K₂YGa₈PtAu₆ [P4/mmm, tetragonal] / ML-r2SCAN+rVV10 / product of bulk resistivity and mean free path (ρ0λ) along the optimal axis: 10.8 ×10⁻¹⁶ Ω m²
BaYNiS₃ [Pnma, orthorhombic] / ML-r2SCAN+rVV10 / product of bulk resistivity and mean free path (ρ0λ) along the optimal axis: 57.5 ×10⁻¹⁶ Ω m²
Ca₂TiMgN [P4/mmm, tetragonal] / ML-r2SCAN meta-GGA / product of bulk resistivity and mean free path (ρ0λ) along the optimal axis: 20.8 ×10⁻¹⁶ Ω m²
Ca₂IrSi₆ [P3̄m1, trigonal] / ML-r2SCAN meta-GGA / product of bulk resistivity and mean free path (ρ0λ) along the optimal axis: 20.0 ×10⁻¹⁶ Ω m²
SrPdTe₂ [Cmcm, orthorhombic] / ML-r2SCAN meta-GGA / product of bulk resistivity and mean free path (ρ0λ) along the optimal axis: 30.0 ×10⁻¹⁶ Ω m²
Hf₆BeGa₄Fe₆ [P2₁/m, monoclinic] / ML-r2SCAN meta-GGA / product of bulk resistivity and mean free path (ρ0λ) along the optimal axis: 19.6 ×10⁻¹⁶ Ω m²
La3Cu3Ge8 [Immm] / ML-r2SCAN meta-GGA / product of bulk resistivity and mean free path (ρ0λ) along the optimal axis: 20.8 ×10⁻¹⁶ Ω m²
SrCo₄Ni₂B [P321, trigonal] / ML-r2SCAN meta-GGA / product of bulk resistivity and mean free path (ρ0λ) along the optimal axis: 18.4 ×10⁻¹⁶ Ω m²
Sr₁₄Mg₈Tl₄Ge₃Ir₃ [P4mm, tetragonal] / ML-r2SCAN meta-GGA / product of bulk resistivity and mean free path (ρ0λ) along the optimal axis: 33.5 ×10⁻¹⁶ Ω m²
Y₃CoIn₃Sn₂ [R3̄m, rhombohedral] / ML-r2SCAN meta-GGA / product of bulk resistivity and mean free path (ρ0λ) along the optimal axis: 35.2 ×10⁻¹⁶ Ω m²
MnNi₃Ge₂ [P6₃/mmc, hexagonal] / ML-r2SCAN meta-GGA / product of bulk resistivity and mean free path (ρ0λ) along the optimal axis: 11.3 ×10⁻¹⁶ Ω m²
MnZn₂Pt₆Rh₁₅ [Pm, monoclinic] / ML-r2SCAN meta-GGA / product of bulk resistivity and mean free path (ρ0λ) along the optimal axis: 9.4 ×10⁻¹⁶ Ω m²
Ca₉Zr₃Ge₃IrPd₃ [Amm2, orthorhombic] / ML-r2SCAN meta-GGA / product of bulk resistivity and mean free path (ρ0λ) along the optimal axis: 25.3 ×10⁻¹⁶ Ω m²
MnPd15N4 [P4/mmm] / ML-r2SCAN meta-GGA / product of bulk resistivity and mean free path (ρ0λ) along the optimal axis: 13.8 ×10⁻¹⁶ Ω m²
ZrMnAl₅Cu₃Ni₄ [P4̄m2, tetragonal] / ML-r2SCAN meta-GGA / product of bulk resistivity and mean free path (ρ0λ) along the optimal axis: 13.8 ×10⁻¹⁶ Ω m²
Na₃Cr₄Te₄ [Pbam, orthorhombic] / ML-r2SCAN meta-GGA / product of bulk resistivity and mean free path (ρ0λ) along the optimal axis: 44.8 ×10⁻¹⁶ Ω m²
Y₂RhSn [P2₁/m, monoclinic] / ML-r2SCAN meta-GGA / product of bulk resistivity and mean free path (ρ0λ) along the optimal axis: 18.4 ×10⁻¹⁶ Ω m²
Hf₈Ni₃Ge₂IrPt₂ [P4̄m2, tetragonal] / ML-r2SCAN meta-GGA / product of bulk resistivity and mean free path (ρ0λ) along the optimal axis: 14.6 ×10⁻¹⁶ Ω m²
In₃Pt₃Ag₂ [Pmmm, orthorhombic] / ML-r2SCAN meta-GGA / product of bulk resistivity and mean free path (ρ0λ) along the optimal axis: 10.4 ×10⁻¹⁶ Ω m²
Mn₅Pt₆In [C2/m, monoclinic] / ML-r2SCAN meta-GGA / product of bulk resistivity and mean free path (ρ0λ) along the optimal axis: 19.9 ×10⁻¹⁶ Ω m²
Sr₂RhSi [R3m, rhombohedral] / ML-r2SCAN+rVV10 / product of bulk resistivity and mean free path (ρ0λ) along the optimal axis: 12.3 ×10⁻¹⁶ Ω m²
Fe₂Rh₉Mg [P4/mmm, tetragonal] / ML-r2SCAN meta-GGA / product of bulk resistivity and mean free path (ρ0λ) along the optimal axis: 8.4 ×10⁻¹⁶ Ω m²
Pt₃ZnGa₁₂ [P4/mmm, tetragonal] / ML-r2SCAN meta-GGA / product of bulk resistivity and mean free path (ρ0λ) along the optimal axis: 10.5 ×10⁻¹⁶ Ω m²
Y₂Ti₂Au₃ [C2/m, monoclinic] / ML-r2SCAN meta-GGA / product of bulk resistivity and mean free path (ρ0λ) along the optimal axis: 22.1 ×10⁻¹⁶ Ω m²